Neural-network predictions for possibly hypothetical materials (not first-principles results)

We ran ML-r2SCAN with HSE06 band edges on substitutional Ni on the Te site (Ni_Te) in SrSn2Te3 [P-3m1] (in the growth limit that most favours this defect) (remark: further charges may be stable) and found that its formation energy with Fermi level in mid gap is 1.86 eV.
When As on Si's site in BaSi(PO4)2 [C2/m] (in the growth that favours it most) is calculated with ML-r2SCAN with HSE06 band edges (remark: further charges may be stable), the formation energy with Fermi level in mid gap is 1.18 eV.
When a Na interstitial defect (Na_i) in triboron silicide [Imma] is calculated with an ML model of the study of a defect (r2SCAN, against HSE06's band edges) (remark: further charges may be stable), the defect's formation energy in mid-gap, under the growth that favours it is 1.19 eV.
When interstitial Te in Mg2Te3O8 [C2/c] (in the growth that favours it most) is calculated with ML-r2SCAN with HSE06 band edges (remark: further charges may be stable), the formation energy with Fermi level in mid gap is 3.83 eV.
We ran ML-r2SCAN with HSE06 band edges on S on Te's site in ScAgTeS [P21/c] (in the growth that favours it most) (remark: further charges may be stable) and found that its formation energy with Fermi level in mid gap is 0.29 eV.
When Zr on Y's site in Ca5Y2O8 [C2/m] is calculated with an ML model of the study of a defect (r2SCAN, against HSE06's band edges) (remark: further charges may be stable), the defect's formation energy in mid-gap, under the growth that favours it is -1.38 eV.
We ran ML-r2SCAN+rVV10 with HSE06 band edges on F on S's site in Bi2PS2 [C2/m] (in the growth that favours it most) (remark: further charges may be stable) and found that its formation energy with Fermi level in mid gap is 0.51 eV.
We ran an ML model of the study of a defect (r2SCAN+rVV10, against HSE06's band edges) on substitutional Cl on the O site (Cl_O) in carbon dioxide [P42/mnm] (remark: further charges may be stable) and found that its defect's formation energy in mid-gap, under the growth that favours it is 2.79 eV.
When substitutional Al on the Si site (Al_Si) in silicon(IV) sulfide [I-42d] (in the growth limit that most favours this defect) is calculated with ML-r2SCAN with HSE06 band edges (remark: further charges may be stable), the formation energy with Fermi level in mid gap is -0.01 eV.
We ran ML-r2SCAN with HSE06 band edges on a native Zn interstitial (Zn_i) in NiZnO2 [C2/m] (in the growth limit that most favours this defect) (remark: further charges may be stable) and found that its formation energy with Fermi level in mid gap is 3.79 eV.
When a Na interstitial defect (Na_i) in ordered Hf0.25Zr0.75O2 [P1] is calculated with an ML model of the study of a defect (r2SCAN, against HSE06's band edges, with one trapped carrier's self-interaction removed) (remark: further charges may be stable), the defect's formation energy in mid-gap, under the growth that favours it is 1.96 eV.
When Ca on the S site (Ca_S) in CsBaCaH3S [I4mm] (in the growth limit that most favours this defect) is calculated with ML-r2SCAN with HSE06 band edges (remark: further charges may be stable), the formation energy with Fermi level in mid gap is 1.79 eV.
We ran ML-r2SCAN with HSE06 band edges on Cs on Zn's site in CsCeZnS3 [Cmcm] (in the growth that favours it most) (remark: further charges may be stable) and found that its formation energy with Fermi level in mid gap is 2.18 eV.
We ran an ML model of the study of a defect (r2SCAN+rVV10, against HSE06's band edges) on a Cu interstitial defect (Cu_i) in AuVO3 [Pbcm] (remark: further charges may be stable) and found that its defect's formation energy in mid-gap, under the growth that favours it is 1.29 eV.
We ran an ML model of the study of a defect (r2SCAN+rVV10, against HSE06's band edges) on substitutional Na on the Ca site (Na_Ca) in anti-K2NiF4-type Ca4Bi2O (remark: further charges may be stable) and found that its defect's formation energy in mid-gap, under the growth that favours it is -0.26 eV.
When a H interstitial defect (H_i) in ordered In0.75Ga0.25Sb [P-43m] is calculated with an ML model of the study of a defect (r2SCAN+rVV10, against HSE06's band edges) (remark: further charges may be stable), the defect's formation energy in mid-gap, under the growth that favours it is 1.73 eV.